Machine-learning estimates, not calculations

- monoclinic HfO2, Lu at a site normally held by Hf paired with P at a site normally held by Hf at nearest-neighbour distance: ML-HSE06 fixed-charge binding energy (q = +1) 0.61 eV
- diamond cubic Si, S atom occupying a Si site beside an O_Si substitution: surrogate HSE06 binding energy (positive if they attract) (O_Si(+1) + S_Si(+1) → O_Si–S_Si(+2)) 2.55 eV
- baddeleyite (ZrO2), Si_O-K_i pair: ML-predicted HSE06 binding energy (positive if they attract) (Si_O(0) + K_i(+1) → Si_O–K_i(+1)) 0.43 eV
- β-Ga2O3, nearest-neighbor pair of a Be_i interstitial and W substituting for Ga: estimated HSE06 energy released by the reaction W_Ga(0) + Be_i(+2) → W_Ga–Be_i(+2) 0.13 eV